Machine-learning estimates, not calculations

Compound & Space group & Case & Functional & Remark & Result \\
\hline
3C-SiC & F-43m & Al on Si's site next to Cl on C's site & estimated hybrid DFT (HSE06) & - & Eb (positive means attraction) for neutral pair from neutral constituents 3.36 eV \\
m-HfO₂ & - & complex of a F-for-O substitution and a P-for-O substitution & ML-estimated hybrid DFT (HSE06) & - & Eb (positive means attraction) for F_O¹⁺ + P_O¹⁻ -> (F_O–P_O)⁰ 0.52 eV \\
h-BN & - & complex of a Ni-for-B substitution and a Ni-for-B substitution & ML-predicted hybrid DFT (HSE06) & - & Eb (positive means attraction) for Ni_B¹⁻ + Ni_B¹⁻ -> (Ni_B–Ni_B)²⁻ -0.15 eV \\
zinc-blende GaAs & F-43m & O on As's site next to Se on As's site & ML-hybrid DFT (HSE06) & - & Eb (positive means attraction) for p-type limit, EF = Ev -0.15 eV \\
InGaZnO₄ & #10 & complex of a Sc-for-In substitution and a Ga vacancy, an ordered alloy & estimated hybrid DFT (HSE06) & - & Eb (positive means attraction) for Sc_In¹⁺ + V_Ga⁰ + h⁺ -> (Sc_In–V_Ga)²⁺ 0.66 eV \\
wurtzite ZnO & #186 & complex of a Re-for-Zn substitution and a Si-for-O substitution & ML-estimated hybrid DFT (HSE06) & - & Eb (positive means attraction) for Re_Zn²⁺ + Si_O⁰ -> (Re_Zn–Si_O)²⁺ 0.91 eV \\
monoclinic Ga₂O₃ & - & complex of a C-for-O substitution and a Fe-for-Ga substitution & ML-predicted hybrid DFT (HSE06) & shallow levels aren't counted & (0/1-) acceptor level above the valence band 3.59 eV \\
α-quartz SiO2 & P3221 & vacancy of O next to interstitial Cr & surrogate hybrid DFT (HSE06) & - & Eb (positive means attraction) for V_O⁰ + Crᵢ⁰ -> (V_O–Crᵢ)⁰ 1.19 eV \\